Calculated results with some random noise added

At the approximate DFT-HSE06 level, Ta_Hf–Y_Hf in HfZrO4 in Pc, no. 7 (modeled as an ordered alloy) (remark: some electrons of Ta_Hf–Y_Hf(-5) may be the host's own; Ta_Hf–Y_Hf(-5) may not be converged; some electrons of Ta_Hf(-4) may be the host's own) shows an E_bind ((Ta_Hf–Y_Hf)′′′′′ formed from Ta_Hf′′′′ + Y_Hf′, energy released on pairing) of -0.51 eV. At the approximate DFT-HSE06 level, Mg on In's site next to Zn on In's site in bixbyite In2O3 in Ia-3 shows an E_bind (neutral defects, energy released on pairing) of 0.86 eV. According to approximate DFT-HSE06, N on O's site next to Zr on Ga's site in beta-Ga2O3 in C2/m has an ε(0/+1) − Ev of 1.6 eV. At the approximate DFT-HSE06 level, Si_Hf–Ti_Hf in HfSiO4 in I4_1/amd, no. 141 shows an ε(−1/0) − Ev of 3.85 eV.